Estimates for ideal, clean interfaces

Crystal  Functional  Remark  Result
SrMg(100) [Pm-3m]/MoS₂(0001) [R3m] interface  estimated r2SCAN+rVV10  this method failed a lab check: work of separation  work of separation per unit area 1.21 J/m²
Zn(0001)/TiAl-terminated antiperovskite-structured Ti₃AlC(111) stack  estimated r2SCAN+rVV10  this method has passed no lab check, and failed one on pairs that react  interface separation energy 2.73 J/m²
I4/mcm Ta2B(211) on Pm-3m TiRe(110)  estimated r2SCAN+rVV10  -  work of separation per unit area 5.44 J/m²
LaMg₂(110) [Fd-3m]/HfMo₂(110) [Fd-3m] interface  estimated r2SCAN+rVV10  -  work of separation per unit area 2.9 J/m²
YSe(100) [Fm-3m]/TaNi₂(001) [I4/mmm] interface  estimated r2SCAN+rVV10  -  work of separation per unit area 2.14 J/m²
AgYTe₂(100) [P-42₁m]/ScTaO₄(010) [P2/c] interface  estimated r2SCAN+rVV10  -  work of separation per unit area 0.25 J/m²
Pd(111) on MoSi-ended Mo3Si(001) (A15 structure)  estimated r2SCAN+rVV10  this method has passed no lab check, and failed one on pairs that react  interface separation energy 4.56 J/m²
ZrRu(111) [Pm-3m]/Pt₂Si(112) [I4/mmm] interface  estimated r2SCAN+rVV10  -  work of separation per unit area 4.07 J/m²
Pt(100) [Fm-3m]/Zn₃P₂(001) [P4₂/nmc] interface  estimated r2SCAN+rVV10  this method failed a lab check: work of separation  work of separation per unit area 3.18 J/m²
Mo₂B(001) [I4/mcm]/ZnSnP₂(100) [I-42d] interface  estimated r2SCAN+rVV10  this method failed a lab check: work of separation  work of separation per unit area 3.29 J/m²
TiRe(110) [Pm-3m]/Na₃As(10-10) [P6₃/mmc] interface  estimated r2SCAN+rVV10  this method failed a lab check: work of separation  work of separation per unit area 1.41 J/m²
Ta₅B₆(010) [Cmmm]/WSi₂(110) [I4/mmm] interface  estimated r2SCAN+rVV10  -  work of separation per unit area 5.19 J/m²
PdSb₂(111) [Pa-3]/MgAg(110) [Pm-3m] interface  estimated r2SCAN+rVV10  -  work of separation per unit area 1.92 J/m²
BaSnO₃(100) [Pm-3m]/LaOF(100) [P4/nmm] interface  estimated r2SCAN+rVV10  -  work of separation per unit area 1.51 J/m²
Cu₂SiS₃(010) [Cc]/Ca₂Si(011) [Pnma] interface  estimated r2SCAN+rVV10  -  work of separation per unit area 1.5 J/m²
PdCu₃(100) [Pm-3m]/SrHfO₃(101) [Pnma] interface  estimated r2SCAN+rVV10  this method failed a lab check: work of separation  work of separation per unit area 1.44 J/m²
W(100) [Im-3m]/CsCuO(010) [Cmcm] interface  estimated r2SCAN+rVV10  this method failed a lab check: work of separation  work of separation per unit area 0.56 J/m²
Pt₆Si₅(001) [P2₁/m]/Cs₂PtCl₆(111) [Fm-3m] interface  estimated r2SCAN+rVV10  this method failed a lab check: work of separation  work of separation per unit area 0.7 J/m²
YB₆(110) [Pm-3m]/NdTe(100) [Fm-3m] interface  estimated r2SCAN+rVV10  -  work of separation per unit area 1.58 J/m²
CoGe(001) [C2/m]/W₂B(101) [I4/mcm] interface  estimated r2SCAN+rVV10  -  work of separation per unit area 4.78 J/m²
ThTe(110) [Pm-3m]/TiPtSn(110) [F-43m] interface  estimated r2SCAN+rVV10  this method failed a lab check: work of separation  work of separation per unit area 2.01 J/m²
FeCo(110) [Pm-3m]/YGa₂(10-11) [P6/mmm] interface  estimated r2SCAN+rVV10  -  work of separation per unit area 3.18 J/m²
YH₂(110) [Fm-3m]/Mo₂C(010) [Pbcn] interface  estimated r2SCAN+rVV10  -  work of separation per unit area 2.81 J/m²
Pm-3m FeRh(110) on P3121 BaZnO2(01-12)  estimated r2SCAN+rVV10  this method failed a lab check: work of separation  work of separation per unit area 1.68 J/m²
RuAl(110) on LiCl(001) (rock salt structure)  estimated r2SCAN+rVV10  this method failed a lab check: a work of adhesion's change between two substrates  interface separation energy 0.47 J/m²
CoAl(110)/Sr-terminated orthorhombic perovskite-structured SrSnO₃(010) stack  estimated r2SCAN+rVV10  this method failed a lab check: a work of adhesion's change between two substrates  interface separation energy 0.97 J/m²
Al(001)/MnP-structured PtSi(011) stack  estimated r2SCAN+rVV10  this method has passed no lab check, and failed one on pairs that react  interface separation energy 2.19 J/m²
Na(110)/ζ-Fe2N-structured Mo₂C(111) stack  estimated r2SCAN+rVV10  this method has passed no lab check, and failed one on pairs that react  interface separation energy 1.43 J/m²
Pmmn Cu3Ge(100) on P-3m1 CaMg2N2(10-11)  estimated r2SCAN+rVV10  this method failed a lab check: work of separation  work of separation per unit area 1.14 J/m²
Li₃N(10-10) [P6/mmm]/GaS(0001) [P6₃/mmc] interface  estimated r2SCAN+rVV10  -  work of separation per unit area 0.41 J/m²
Zr(10-11) [P6₃/mmc]/AuBr(001) [P4₂/ncm] interface  estimated r2SCAN+rVV10  this method failed a lab check: work of separation  work of separation per unit area 3.53 J/m²
Ni₃Si(110) [Pm-3m]/W₂C(010) [Pbcn] interface  estimated r2SCAN+rVV10  -  work of separation per unit area 5.44 J/m²